A fitted model's guesses for possibly hypothetical materials (not calculations):

Within ML-r²SCAN, the (010) face of MgNi2N2 (Pnnm, no. 58) (from the bulk band edges) is found to have an E_vac − E_VBM of 3.97 eV.
The (100) face of NiAu2GeO4 (P2/c, no. 13) (from the bulk band edges) was studied in ML-r2SCAN+U, where its E_vac − E_VBM equals 5.18 eV.
Within ML-HSE, the (121) face of Na2MnSnO4 (P2/c, no. 13) (from the bulk band edges) is found to have an E_vac − E_VBM of 4.71 eV.
The (001) face of In2S3 (Pbcn, no. 60) (from the bulk band edges) was studied in ML-r²SCAN, where its E_vac − E_VBM equals 6.76 eV.
Within ML-r²SCAN, the (0001) face of Ca3Cr3NbSi2O14 (P321, no. 150) (from the bulk band edges) is found to have an E_vac − E_VBM of 4.97 eV.
The (001) face of YNbO4 (I41/a, no. 88) (from the bulk band edges) was studied in ML-HSE, where its E_vac − E_VBM equals 8.45 eV.
Within ML-HSE, the (102) surface of BaCuSi4O10 (P4/ncc) (from the bulk band edges) is found to have an E_vac − E_VBM of 7.53 eV.
The (001) face of Ga4SiO8 (C2/m, no. 12) (from the bulk band edges) was studied in ML-HSE, where its E_vac − E_VBM equals 9.38 eV.